1. Ba2Pt6ZnB (R-3m): ML-DFT-r2SCAN reflectance (450 nm) 51 %
2. Ca2Pd6MgB (R-3m): ML-DFT-r2SCAN reflectance (450 nm) 54 %
3. Ti7Zn5Pd17 (Fdd2): ML-DFT-r2SCAN reflectance (450 nm) 53 %
4. Sc7CuPdPt5 (Pmn21): ML-DFT-r2SCAN reflectance (450 nm) 29 %
5. AsLaGa4 (Immm): ML-DFT-r2SCAN reflectance (450 nm) 57 %
6. Ba10AgPt12 (Cm): ML-DFT-r2SCAN reflectance (450 nm) 41 %
7. Lu4N3 (R-3m): ML-r2SCAN+rVV10 reflectance (450 nm) 19 %
8. Y2Si4PdPtRh4 (I-42m): ML-DFT-r2SCAN reflectance (450 nm) 44 %
9. Sr8Ca32S3 (Pmmn): ML-DFT-r2SCAN reflectance (450 nm) 57 %
10. ZnB2N2 (I4/mcm): ML-DFT-r2SCAN reflectance (450 nm) 16 %
11. La5Bi (P-62m): ML-DFT-r2SCAN reflectance (450 nm) 59 %
12. Ti9Ir (C2/m): ML-DFT-r2SCAN reflectance (450 nm) 52 %
13. Ba2AgGe4Pd (P2_1/m): ML-DFT-r2SCAN reflectance (450 nm) 41 %
14. ScPdSi2 (Cmcm): ML-DFT-r2SCAN reflectance (450 nm) 49 %
15. Al2Ga2AgPd2Au (I-4m2): ML-DFT-r2SCAN reflectance (450 nm) 58 %
16. B2SbS3 (P2_1/m): ML-r2SCAN+rVV10 reflectance (450 nm) 28 %